Values estimated by a neural network for materials that may not exist (not simulated directly).

ML-r²SCAN with HSE06 band edges run on Nb6Si2O11 (P-3m1), interstitial O (remark: further charges may be stable) finished: donor level (+1/0) above Ev = 0.33 eV
ML-hybrid DFT (HSE06) run on K4NaGaV4O14 (P-4), (102) surface, from the bulk band edges finished: valence band maximum below the vacuum level = 7.87 eV
ML-DFT (r2SCAN) run on orthorhombic ClPdSiZn2 (Imm2) finished: bulk elastic modulus = 50.9 GPa
ML-r²SCAN+rVV10 run on trigonal CaLa2N (P-3m1) finished: estimated energy gap = 0.00 eV
ML-DFT (r2SCAN) run on monoclinic AlGe2Ni24Si9 (P2/m) finished: plasma frequency ωp = 2.68 eV
ML-DFT (r2SCAN) run on cubic hafnium metal (Im-3m), single tin impurity atom finished: heat of solution ΔH_sol from the pure element = -0.94 eV
ML-DFT (r2SCAN) run on orthorhombic sodium tetrathiophosphate (Pmm2) finished: hole effective mass mh* = 1.56 m0
ML-DFT (r2SCAN) run on monoclinic CaGa4Se7 (C2/c) finished: mean linear CTE at room temperature = 9.4 10⁻⁶/K
ML-DFT (r2SCAN) run on Rh2Ge/CdSe (000-1) Schottky contact finished: interfacial energy = 0.97 J m-2
ML-DFT (r2SCAN) run on LaZn3Cu4Pt8 (P4mm) finished: E_form = -0.49 eV per atom
ML-DFT (r2SCAN) run on cubic CuOs2Sc (111) (Fm-3m) finished: surface energy γ = 1.76 J m-2
ML-r²SCAN+rVV10 run on amorphous Hf91La9 oxide (remark: a learned potential made the glass) finished: E_form = -3.75 eV per atom
ML-DFT (r2SCAN) run on Ba3Cu2O5 (Immm), (001) surface, from the bulk band edges finished: valence band maximum below the vacuum level = 2.33 eV
ML-r²SCAN+rVV10 with HSE06 band edges run on Li2S (110)/SrSiO3 (11-1) heterojunction finished: valence band offset (Li2S relative to SrSiO3) = 2.40 eV
ML-hybrid DFT (HSE06) run on triclinic Ir7O48SnSr24 (P-1) finished: estimated energy gap = 0.68 eV
ML-r²SCAN+D3 run on amorphous Se0.78Ge0.12Sb0.1 (remark: a learned potential made the glass) finished: E_form = -0.07 eV per atom